Surrogate-model predictions

monoclinic zirconia [No. 14], Mo-for-Zr substitution complexed with a Ta-for-Zr substitution by estimated HSE06 (remark: shallow levels aren't counted) -> transition level ε(0/-) measured from the VBM 4.69 eV
zinc-blende GaAs [F-43m], Be on Ga's site next to interstitial H by ML-HSE06 (remark: shallow levels aren't counted) -> transition level ε(0/2-) measured down from the CBM 0.01 eV
o-hafnium oxide [No. 29], native Hf interstitial complexed with a native O interstitial by ML-estimated HSE06 (remark: shallow levels aren't counted) -> transition level ε(4-/5-) measured from the VBM 6.07 eV
hexagonal aluminum nitride [No. 186], He hopping between interstitial positions, wurtzite, +2 charge state by ML-estimated r²SCAN -> migration barrier 1.76 eV
cubic gallium phosphide [No. 216], Vac_Ga-mediated Sr_Ga diffusion, zinc-blende, -4 charge state by ML-HSE06 -> migration barrier 2.41 eV
tetragonal strontium titanate, Ag-for-Ti substitution complexed with a Be-for-Ti substitution by ML-predicted HSE06 -> E_b (positive = bound) for neutral defects 0.87 eV
CuAu-I ordered In0.5Ga0.5As [No. 115], Al-for-Ga substitution complexed with an Al-for-In substitution, ordered mixed crystal by ML-HSE06 -> E_b (positive = bound) for p-type limit, E_F = E_v -0.02 eV
bixbyite yttrium oxide, Ba-for-Y substitution complexed with a Ti-for-Y substitution by surrogate HSE06 -> E_b (positive = bound) for Ba_Y (q = -1) + Ti_Y (q = -1) ⇌ (Ba_Y-Ti_Y) (q = -2) -0.01 eV
c-silicon, Cu interstitial defect complexed with a Fe interstitial defect by surrogate HSE06 (remark: shallow levels aren't counted) -> transition level ε(2+/+) measured from the VBM 0.29 eV
monoclinic ordered Hf0.5Zr0.5O2 [No. 7], Na-for-Zr substitution complexed with a W-for-Hf substitution, ordered mixed crystal by ML-HSE06 -> E_b (positive = bound) for Na_Zr (q = 0) + W_Hf (q = +2) ⇌ (Na_Zr-W_Hf) (q = +2) 0.41 eV
4H-silicon carbide [No. 186], P-for-Si substitution complexed with a Ni interstitial defect by surrogate HSE06 -> E_b (positive = bound) for neutral defects 0.92 eV
anatase (titanium dioxide), S-for-O substitution complexed with a Fe interstitial defect by ML-HSE06 (remark: shallow levels aren't counted) -> transition level ε(4+/2+) measured from the VBM 2.03 eV
zinc-blende cadmium telluride [No. 216], Be-for-Cd substitution complexed with a F interstitial defect by ML-estimated HSE06 -> E_b (positive = bound) for Be_Cd (q = 0) + F_i (q = 0) ⇌ (Be_Cd-F_i) (q = 0) 0.17 eV
theta-alumina, C-for-Al substitution complexed with a N-for-O substitution by ML-predicted HSE06 -> E_b (positive = bound) for C_Al (q = +1) + N_O (q = +3) ⇌ (C_Al-N_O) (q = +4) 1.39 eV
hexagonal lanthanum oxide, Nb-for-La substitution complexed with an Y-for-La substitution by surrogate HSE06 (remark: shallow levels aren't counted) -> transition level ε(-/2-) measured from the VBM 5.03 eV
molybdenite (molybdenum disulfide) [No. 194], S on the Mo site complexed with a vacant S site by surrogate HSE06 (remark: shallow levels aren't counted) -> transition level ε(0/-) measured from the VBM 0.6 eV
monoclinic IGZO [No. 10], Nb-for-In substitution complexed with a Si-for-Zn substitution, ordered mixed crystal by ML-estimated HSE06 -> E_b (positive = bound) for Nb_In (q = +2) + Si_Zn (q = +2) ⇌ (Nb_In-Si_Zn) (q = +4) -0.93 eV
α-calcium fluoride, Na-for-Ca substitution complexed with a Ni interstitial defect by surrogate HSE06 -> E_b (positive = bound) for Na_Ca (q = 0) + Ni_i (q = +2) ⇌ (Na_Ca-Ni_i) (q = +2) 1.7 eV
cubic zinc telluride [No. 216], Vac_Te-mediated F_Te diffusion, zinc-blende, +3 charge state by ML-estimated r²SCAN -> migration barrier 1.34 eV
wurtzite gallium nitride, O-for-N substitution complexed with a Cr interstitial defect by surrogate HSE06 (remark: shallow levels aren't counted) -> transition level ε(3+/2+) measured from the VBM 0.99 eV
hexagonal tungsten disulfide [No. 194], Pd hopping between interstitial positions, bulk 2H, +1 charge state by estimated HSE06 -> migration barrier 0.65 eV
C [Fd-3m], Al migration by the interstitial mechanism, diamond-cubic, charge -1 by estimated r²SCAN -> migration barrier 2.64 eV
cubic indium phosphide [No. 216], Sn-for-In substitution complexed with a Fe interstitial defect by ML-predicted HSE06 -> E_b (positive = bound) for Sn_In (q = +1) + Fe_i (q = 0) ⇌ (Sn_In-Fe_i) (q = +1) 0.04 eV
zinc-blende Si0.5Ge0.5, vacant Ge site complexed with a native Si interstitial, ordered mixed crystal by ML-predicted HSE06 -> E_b (positive = bound) for E_F = E_v + E_g/2 4.05 eV